Values estimated by a neural network for real and hypothetical materials (not first-principles results):

an ML model of the study of adsorption in HSE06+D4 (starting from r2SCAN+rVV10's structures) run on YCuSc4S8 (P2/m), (001) surface finished: HSE06-D4 Ead of S = 0.3 eV
ML-DFT-r2SCAN run on Pt4InAu (001) surface (C2/m) finished: r2SCAN-calculated adsorption energy E_ads for CH3 = 0.8 eV
ML-RPBE run on Ca8Si7GeN16 (Pna21), (100) surface finished: H adsorption energy (RPBE) = -0.6 eV
ML-BEEF-vdW, on RPBE's structures run on Ga5C4 (100) surface (P21) finished: ΔE_ads of H* (DFT, BEEF-vdW) = -0.5 eV
an ML model of the study of adsorption in HSE06+D4 (starting from r2SCAN's structures) run on K3Bi2(AsO4)3 (C2/c), (11-3) surface finished: E_ads of OH (HSE06+D4) = 1.7 eV
ML-RPBE run on Sc3Nb6V2Ga (11-20) surface (R3m) finished: Cl adsorption energy (RPBE) = -2.6 eV
ML-RPBE run on Ni2Zn3Zr (Fd-3m), (100) surface finished: H adsorption energy (RPBE) = -0.6 eV
ML-RPBE run on CaY2C (01-12) surface (P-3m1) finished: energy of adsorption of NH (GGA-RPBE) = -1.6 eV
ML-RPBE run on TiV2B2 (P4/mbm), (301) surface finished: energy of adsorption of CO (GGA-RPBE) = -2.6 eV
ML-RPBE run on Hf2GaN (10-10) surface (P63/mmc) finished: N adsorption energy (RPBE) = -1.3 eV
an ML model of the study of adsorption in HSE06 (starting from r2SCAN's structures) run on Fe2ScCl8 (010) surface (Cm) finished: CO adsorption energy (HSE06) = -0.3 eV
ML-RPBE run on YbUPtPb2 (100) surface (F-43m) finished: C adsorption energy (RPBE) = 3.2 eV
ML-RPBE run on Y2Co3Si6 (01-14) surface (P-3m1) finished: O adsorption energy (RPBE) = -1.4 eV
ML-DFT-r2SCAN run on ScNiB2 (011) surface (Pnma) finished: r2SCAN-calculated adsorption energy E_ads for NH3 = -1.2 eV
ML-RPBE run on SmAgUO5 (Pca21), (010) surface finished: H adsorption energy (RPBE) = -0.6 eV
an ML model of the study of adsorption in HSE06 (starting from r2SCAN's structures) run on LiZr3Co8 (11-20) surface (R3m) finished: F adsorption energy (HSE06) = -2.2 eV